Predictions of a model fitted to DFT (not calculations):

* GaN (10-10) (P6_3mc)/Sr3SnO (100) (Pm-3m): ML-r2SCAN+rVV10 (remark: this method failed a lab check) work of separation 1.7 J m⁻²
* CuZn (110) deposited on PdCoO2 (01−12): ML-r2SCAN+rVV10 (remark: this method failed a lab check) work of separation 2.0 J m⁻²
* Na3Nb7Zn16W7O47 (C2, #5): ML-HSE estimated band-gap energy 1.2 eV
* amorphous Sb66Te34: ML-r2SCAN with HSE06's shift (remark: a learned potential made the glass; this method failed a lab check) estimated optical gap E_opt from Tauc extrapolation 0.3 eV
* Mn2(H2AsO3)2(C2O4) (C2/c): ML-r2SCAN+rVV10 estimated band-gap energy 2.4 eV
* La2ScInO6 (R-3): ML-r²SCAN formation energy -3.3 eV per atom
* Sc4RuIn3 (P-1): ML-r²SCAN modulus of elasticity in shear 38 GPa
* CdZnSe2 (Pmn2_1, #31): ML-HSE electronic dielectric constant 6.0
* MgAu14Ga(001) surface (P4/mmm, #123): ML-r²SCAN workfunction 4.9 eV
* Pd (001) deposited on ZrSiO4 (101): ML-r2SCAN+rVV10 with HSE06 band edges ΦBn 3.6 eV
* GdAgCr2O8 (I-4m2, #119): ML-r2SCAN+U modulus of elasticity in shear 27 GPa
* Ta6Te2N7F7 (P1, #1): ML-r2SCAN+rVV10 modulus of elasticity in shear 37 GPa